Neural-network predictions for materials that may not exist (not simulated directly):

Al2O3(01−12) (corundum type) with an In(101) overlayer by ML-r²SCAN+rVV10 (remark: this method failed a lab check) -> W_sep 0.62 J m⁻²
Cu(111) on Si-ended La2SiO5(010) (X1 oxyorthosilicate structure) by ML-r²SCAN+rVV10 (remark: this method failed a lab check) -> W_sep 0.82 J m⁻²
CuAl2-type Ta2Si(112) with an Ir(111) overlayer by ML-r²SCAN+rVV10 (remark: this method failed a lab check) -> W_sep 5.31 J m⁻²
ilmenite-type ZnTiO3(0001) with a K(110) overlayer by ML-r²SCAN+rVV10 (remark: this method failed a lab check) -> W_sep 1.07 J m⁻²
In(101) on LaInO3(010) (orthorhombic perovskite structure) by ML-r²SCAN+rVV10 (remark: this method failed a lab check) -> W_sep 1.86 J m⁻²
spinel-type ZnAl2O4(001) with a Cu(001) overlayer by ML-r²SCAN+rVV10 (remark: this method failed a lab check) -> W_sep 0.96 J m⁻²
B-terminated aluminium diboride-type VB2(0001) with a Cr(110) overlayer by ML-r²SCAN+rVV10 (remark: this method failed a lab check) -> W_sep 5.18 J m⁻²
TaN(11−20) (ε-TaN type) with a CuPd(110) overlayer by ML-r²SCAN+rVV10 (remark: this method failed a lab check) -> W_sep 2.30 J m⁻²
scheelite-type PbWO4(101) with a CuAu(101) overlayer by ML-r²SCAN+rVV10 (remark: this method failed a lab check) -> W_sep 0.57 J m⁻²
Mo-terminated rhombohedral MoB2-type MoB2(0001) with a V(110) overlayer by ML-r²SCAN+rVV10 (remark: this method failed a lab check) -> W_sep 5.58 J m⁻²
FeSi-type CoSi(110) with a Pt(111) overlayer by ML-r²SCAN+rVV10 (remark: this method failed a lab check) -> W_sep 3.94 J m⁻²
CrB-type VB(101) with a Ce(001) overlayer by ML-r²SCAN+rVV10 (remark: this method failed a lab check) -> W_sep 3.49 J m⁻²